Surrogate-model predictions

1. tetragonal TaAs(001) on top of hexagonal Ti(0001): surrogate r2SCAN+rVV10 interface separation energy 3.6 J m⁻²
2. Ca(111)/spinel-type ZnAl2O4(001): surrogate r2SCAN+rVV10 (remark: this method failed a lab check: a work of adhesion's change between two substrates) work of interfacial separation per unit area 1.6 J m⁻²
3. monoclinic TaSb2(10-1) on top of rhombohedral NiS(11-20): surrogate r2SCAN+rVV10 interface separation energy 0.9 J m⁻²
4. cubic RuAl(110) on top of cubic CsBr(110): surrogate r2SCAN+rVV10 (remark: this method failed a lab check: work of separation) interface separation energy 0.6 J m⁻²
5. I4/mcm Ni2B(101) on P63/mcm Zr5Si3(0001): surrogate r2SCAN+rVV10 interface separation energy 4.1 J m⁻²
6. cubic La(100) on top of hexagonal WN(10-12): surrogate r2SCAN+rVV10 interface separation energy 3.4 J m⁻²
7. Cmc21 MoP2(010) on Pnnm FeAs2(001): surrogate r2SCAN+rVV10 (remark: this method failed a lab check: work of separation) interface separation energy 2 J m⁻²
8. orthorhombic Zr2Se(010) on top of rhombohedral Sb2Te3(0001): surrogate r2SCAN+rVV10 (remark: this method failed a lab check: work of separation) interface separation energy 1.9 J m⁻²
9. P63/mmc Ta4AlC3(0001) on F-43m GaSb(111)B: surrogate r2SCAN+rVV10 (remark: this method failed a lab check: work of separation) interface separation energy 3.1 J m⁻²
10. Pm-3m Pd3Sn(100) on Pna21 BiInO3(010): surrogate r2SCAN+rVV10 (remark: this method failed a lab check: work of separation) interface separation energy 1.5 J m⁻²
11. hexagonal MgB2(10-11) on top of hexagonal AlTi4N3(0001): surrogate r2SCAN+rVV10 interface separation energy 4.2 J m⁻²
12. cubic Cu(111) on top of cubic Mo(110): surrogate r2SCAN+rVV10 interface separation energy 4.2 J m⁻²
13. P42/nmc Nb4O5(100) on Pm-3m CsHgF3(100): surrogate r2SCAN+rVV10 (remark: this method failed a lab check: work of separation) interface separation energy 4.3 J m⁻²
14. Re(0001)/TiO2(101) (anatase type): surrogate r2SCAN+rVV10 (remark: this method failed a lab check: a work of adhesion's change between two substrates) work of interfacial separation per unit area 1.3 J m⁻²
15. P6/mmm YB2(10-10) on P-4m2 InGaSb2(100) [zincblende (110)]: surrogate r2SCAN+rVV10 (remark: this method failed a lab check: work of separation) interface separation energy 2 J m⁻²
16. tetragonal MgTa2O6(100) on top of orthorhombic SrSi6N8(100): surrogate r2SCAN+rVV10 interface separation energy 3.2 J m⁻²
17. P63/mmc Dy(10-10) on Pnnm PtGe2(010): surrogate r2SCAN+rVV10 interface separation energy 3.2 J m⁻²
18. Im-3m W(110) on R-3c LaCuO3(10-14): surrogate r2SCAN+rVV10 interface separation energy 4.6 J m⁻²
19. orthorhombic Na2PtO2(010) on top of trigonal SnS2(0001): surrogate r2SCAN+rVV10 interface separation energy 0.7 J m⁻²
20. rhombohedral AgInO2(01-12) on top of tetragonal Ga2AsP(100) [zincblende (110)]: surrogate r2SCAN+rVV10 interface separation energy 0.9 J m⁻²
21. tetragonal TiAl3(101) on top of cubic TaC(100): surrogate r2SCAN+rVV10 interface separation energy 2.3 J m⁻²
22. tetragonal YB4(001) on top of TiSi2(010) (Cmcm): surrogate r2SCAN+rVV10 interface separation energy 3.8 J m⁻²
23. cubic TaIr3(111) on top of cubic PdGa(110): surrogate r2SCAN+rVV10 interface separation energy 3.8 J m⁻²
24. tetragonal Ta2Ni(110) on top of orthorhombic Ag5SbS4(110): surrogate r2SCAN+rVV10 (remark: this method failed a lab check: work of separation) interface separation energy 3.2 J m⁻²
25. cubic CaF2(111) on top of orthorhombic SrCO3(100): surrogate r2SCAN+rVV10 interface separation energy 0.5 J m⁻²
26. Fddd TiSi2(111) on P4/mmm TaRu(101): surrogate r2SCAN+rVV10 interface separation energy 3.8 J m⁻²
27. hexagonal Y5Ge3(0001) on top of cubic C(111): surrogate r2SCAN+rVV10 (remark: this method failed a lab check: work of separation) interface separation energy 4 J m⁻²
28. Pm-3n Nb3Sn(110) on P63/mmc Ti2GaN(10-10): surrogate r2SCAN+rVV10 interface separation energy 2.9 J m⁻²
29. hexagonal MnAs(10-11) on top of cubic Ta(110): surrogate r2SCAN+rVV10 interface separation energy 3.6 J m⁻²
30. tetragonal Ti5Te4(100) on top of hexagonal TlInS2(0001): surrogate r2SCAN+rVV10 (remark: this method failed a lab check: work of separation) interface separation energy 0.5 J m⁻²
31. cubic Nb3Pt(111) on top of tetragonal CoPt(101): surrogate r2SCAN+rVV10 interface separation energy 4.1 J m⁻²
32. cubic BaS(100) on top of cubic ZnAl2S4(100): surrogate r2SCAN+rVV10 interface separation energy 0.4 J m⁻²